1. C14H17N3O2 (space group P1): ML-r2SCAN+rVV10 hole effective mass 9.7 m_0
2. monolayer GeS on Pt3Sn(111): ML-r2SCAN+rVV10 work of adhesion W_adh for rigid separation 1.75 J/m^2
3. Zn0.5Cd0.5S/MgS on InP(001): ML-HSE06 + SOC (remark: this method failed a lab check) hole barrier from Zn0.5Cd0.5S into MgS 0.94 eV
4. magnesium metasilicate (MgSiO3) (space group Aem2), Mg_Si–Si_Mg double antisite, charge: 0: ML-r2SCAN+U formation energy of a close antisite pair 3.02 eV
5. Pt2Ca3O7 (space group Cmc21), Ca vacancy (V_Ca) diffusion, path: the easiest: ML-r2SCAN on a learned potential's paths migration barrier 1.11 eV
6. BiSnV3O11 (space group P4/mmm): ML-r2SCANh high-frequency dielectric constant ε∞ 4.42
7. Be3Si/a-HfO2 interface, with 4.5 interfacial O atoms per nm²: ML-DFT (r2SCAN) (remark: a learned potential made the glass) work of adhesion Wad for rigid separation 3.79 J/m^2
8. amorphous Ag10Sb90: ML-r2SCAN+rVV10 (remark: a learned potential made the glass) gravimetric density 6.45 g/cc
9. interface of InP with In0.1875Al0.625Ga0.1875Sb on GaAs0.357Sb0.643(001): ML-HSE06 + SOC (remark: this method failed a lab check) electron barrier from InP into In0.1875Al0.625Ga0.1875Sb 0.68 eV
10. RuMo/a-SiO2 interface: ML-DFT (r2SCAN) (remark: a learned potential made the glass) work of adhesion Wad for rigid separation 1.39 J/m^2
11. ScTaO4 (space group Pnc2), Sn on Ta's site, in the growth that favours it most: ML-r2SCAN with HSE06 band edges (remark: further charges may be stable) formation energy with the Fermi level at midgap 0.11 eV
12. interface of MgSe with ZnxMg1−xSe (x = 0.6875) on GaAs(001): ML-HSE06 + SOC (remark: this method failed a lab check) electron barrier from MgSe into Zn0.6875Mg0.3125Se -0.31 eV